A machine-learned model estimated all of the following values to approximate the stated functional; they are not calculations or measurements. Some random noise has been added.

Evaluating the E<sub>b</sub> for neutral defects (> 0 is attractive) for a zinc–vacancy defect pair (Zn<sub>i</sub>–V<sub>N</sub>) in β-Si<sub>3</sub>N<sub>4</sub> (P6<sub>3</sub>/m, No. 176) with ML-predicted HSE06 hybrid DFT gives 3.2 eV.
With exchange and correlation described by ML-predicted HSE06 hybrid DFT, the binding energy (neutral pair from neutral constituents, positive = bound) for As on O's site next to Br on O's site in β-Ga2O3 (C2/m) is 0.7 eV.
For a vacancy on the Se sublattice with phosphorus substituting for Mo as its nearest neighbour in MoSe₂ monolayer, the ML-predicted HSE06 hybrid DFT pair stabilization energy (energy saved by combining two neutral defects into a neutral complex) is about 3.0 eV.
Note on Fe(i)-Re(W) in 2H-WS2 (P63/mmc): binding energy of the complex (positive if bound) for neutral pair from neutral constituents with ML-predicted HSE06 hybrid DFT is 0.9 eV.
This section concerns MoS₂ monolayer with tantalum on the Mo sublattice sitting right next to an added gold atom on top of the layer, whose neutral-pair binding energy (positive when the pair is more stable than its separate neutral parts) in ML-predicted HSE06 hybrid DFT is 0.9 eV.
Turning to the Al–Si complex (Al_i–Si_O) in cuprite (Cu2O), the ML-predicted HSE06 hybrid DFT pair binding energy for neutral pair from neutral constituents (positive = bound) amounts to 1.4 eV.
Based on ML-predicted HSE06 hybrid DFT, the binding energy (positive if they attract) (between neutral defects) for Ga on Sn's site next to Pd on Sn's site in rutile SnO2 (P42/mnm) is estimated at about 0.5 eV.
Property: binding energy of the complex for neutral pair from neutral constituents (energy cost of separating the pair); system: the Pd-Mn pair (Pd_Si–Mn_i) in zinc blende silicon carbide; ML-predicted HSE06 hybrid DFT value: about 3.38 eV.
For C on O's site next to Zn on Al's site in α-Al2O3 (R-3c), ML-predicted HSE06 hybrid DFT gives the association energy (positive means attraction) for neutral defects as about 0.3 eV.
The ML-predicted HSE06 hybrid DFT value of the binding energy (positive if they attract) (between neutral defects) for the sulfur-zinc pair ($\mathrm{S_{N}}$–$\mathrm{Zn_{i}}$) in wurtzite aluminium nitride (P6$_{3}$mc) is 0.2 eV.
The ML-predicted HSE06 hybrid DFT value of the Eb (positive means attraction) for neutral pair from neutral constituents for the complex formed by a Ta substitutional on Mo and a Te substitutional on S in molybdenite (molybdenum disulphide) (P63/mmc) is 0.07 eV.
Note that the ML-predicted HSE06 hybrid DFT complex binding energy (positive if bound) for neutral pair from neutral constituents for the Hf_i–Hf_Ce center in fluorite ceria is 1.7 eV.
Using ML-predicted HSE06 hybrid DFT, we find that the binding energy (positive means attraction) for neutral defects for interstitial Mo next to interstitial S in wurtzite ZnO (P63mc) is 4.2 eV.
The ML-predicted HSE06 hybrid DFT prediction for the pairing energy for neutral defects (energy cost of separating the pair) of the vacancy–Mo complex (V<sub>Ti</sub>–Mo<sub>Ti</sub>) in tetragonal SrTiO<sub>3</sub> is 2.68 eV.
In the ML-predicted HSE06 hybrid DFT description of an Ag atom occupying a W lattice site neighboring a vanadium atom occupying a W lattice site in 2H-WSe2 (P63/mmc), the binding energy for neutral pair from neutral constituents (energy released on pairing) is about 0.8 eV.
